Zr2AlInGa2Se7 (space group Cmc21) / ML-r2SCAN+rVV10 / mean electron mass 0.82 electron masses
InTlF$_{6}$ (space group #148) / ML-r2SCAN, without spin-orbit coupling / mean electron mass 0.54 electron masses
K$_{3}$DyP$_{2}$O$_{8}$ (space group #11) / ML-r2SCAN / mean electron mass 0.56 electron masses
Ba$_{6}$AsP$_{2}$N (space group #14) / ML-r2SCAN+rVV10 / mean electron mass 0.41 electron masses
Zn$_{2}$AcPN$_{4}$ (space group #121) / ML-r2SCAN / mean electron mass 0.31 electron masses
ScLaO$_{2}$Se (space group #63) / ML-r2SCAN / mean electron mass 1.19 electron masses
ScCsO$_{2}$ (space group #129) / ML-r2SCAN / mean electron mass 0.61 electron masses
C$_{10}$H$_{24}$Br$_{3}$HgN (space group #2) / ML-r2SCAN+rVV10 / mean electron mass 1.45 electron masses
PbAl$_{3}$CdAs$_{5}$ (space group #1) / ML-r2SCAN+rVV10 / mean electron mass 0.152 electron masses
V$_{3}$Sb$_{4}$P$_{9}$O$_{36}$ (space group #147) / ML-r2SCAN / mean electron mass 16.2 electron masses
ZrGa$_{5}$Y$_{3}$O$_{14}$ (space group #150) / ML-r2SCAN / mean electron mass 0.44 electron masses
Hg$_{2}$GaAlF$_{10}$ (space group #160) / ML-r2SCAN+rVV10 / mean electron mass 0.52 electron masses
Sn$_{3}$NaAs$_{3}$ (space group #62) / ML-r2SCAN+rVV10 / mean electron mass 0.30 electron masses
Al$_{4}$CdAs$_{4}$Se (space group #160) / ML-r2SCAN / mean electron mass 0.36 electron masses
(CO2)2(SO3) (space group P21) / ML-r2SCAN+rVV10 / mean electron mass 6.3 electron masses
GeSb$_{2}$O$_{6}$ (space group #60) / ML-r2SCAN+U / mean electron mass 0.56 electron masses
WTaCa$_{2}$O$_{6}$ (space group #14) / ML-r2SCAN / mean electron mass 1.19 electron masses
Ni2NbGaO6 (space group Pnma) / ML-r2SCAN+U / mean electron mass 4.0 electron masses
CdHgBe$_{2}$S$_{4}$ (space group #121) / ML-r2SCAN, without spin-orbit coupling, over all directions / mean electron mass 0.258 electron masses
YNaAs$_{2}$O$_{7}$ (space group #5) / ML-r2SCAN / mean electron mass 0.51 electron masses
As$_{2}$Se$_{2}$S (space group #62) / ML-r2SCAN, over all directions / mean electron mass 0.32 electron masses
MoK$_{3}$O$_{3}$N (space group #12) / ML-r2SCAN / mean electron mass 1.73 electron masses
C$_{20}$H$_{24}$N$_{2}$O$_{6}$Se$_{2}$ (space group #2) / ML-r2SCAN+rVV10 / mean electron mass 5.3 electron masses
Ba$_{2}$Te$_{3}$ (space group #12) / ML-r2SCAN+rVV10 / mean electron mass 0.39 electron masses
C4H8DyNO8 (space group P1) / ML-r2SCAN+rVV10 / mean electron mass 6.3 electron masses
(C3AsN3BrF7)(C3AsN3F8)3 (space group P1) / ML-r2SCAN, without spin-orbit coupling, over all directions / mean electron mass 16.9 electron masses
NiCuTlMnF$_{9}$ (space group #74) / ML-r2SCAN+U / mean electron mass 2.53 electron masses
H4RhO4 (space group C2/m) / ML-r2SCAN / mean electron mass 5.7 electron masses
Tl$_{2}$Cs$_{3}$Br$_{3}$F$_{2}$ (space group #139) / ML-r2SCAN+rVV10 / mean electron mass 0.58 electron masses
YLaN$_{2}$ (space group #62) / ML-r2SCAN / mean electron mass 0.48 electron masses
As3Mn3N5 (space group I-43m) / ML-r2SCAN / mean electron mass 1.33 electron masses
C$_{9}$H$_{10}$ClNO$_{2}$ (space group #2) / ML-r2SCAN+rVV10 / mean electron mass 6.4 electron masses